Properties predicted by machine learning for real and hypothetical materials.

* Tc2As3 (P-1, triclinic), (As_Tc + Tc_As) defect complex, charge: 0: ML-DFT (r2SCAN) energy to exchange two nearby atoms 4.28 eV
* Ba2SrPt (Cmmm): ML-r2SCAN+rVV10 plasma frequency 2.09 eV